We used a machine-learned model to estimate what the named method would give for every value below; these are not calculations or measurements. Some random noise has been added.

When a single Ti interstitial bound to a vacancy whose nearest neighbours include three P in silicon is treated with ML-predicted HSE06, the interstitial trapping energy (energy before capture minus energy after, neutral charge states throughout) is about 2.9 eV.
With ML-predicted HSE06, the defect-defect binding energy for one Zn atom in place of a host Ge atom and the Cr-on-Ge substitution on neighbouring sites in SiGe (F-43m) (remark: all defects neutral) is about 0.6 eV.
The predicted work of separation (relaxed, with the impurity staying on whichever surface gives the lower energy) for the Cu(001)/MgB2(10-11) (aluminium diboride structure) junction incorporating Si at a dose of 7.4e14 cm^-2 (remark: not checked against measurements), using ML-predicted r2SCAN, is about 2.12 J/m2.
With the ML-predicted HSE06 functional, the binding energy (neutral pair relative to its separate neutral parts, positive if bound) for one vanadium atom in an interstitial position paired with H occupying one N site at nearest-neighbour distance in cubic BN works out to 6.0 eV.
Entry for GeO2 (P42/mnm) containing one Ti atom in place of a host Ge atom and a single W interstitial as nearest neighbours: ML-predicted HSE06 binding energy (drop in energy from two distant neutral defects to one neutral pair) = 1.0 eV.
Using ML-predicted r2SCAN, we find that the segregation energy per dopant atom for the Ag_i defect at the Ge(001) face beneath a layer of Li (remark: an idealized interface) is -1.3 eV.
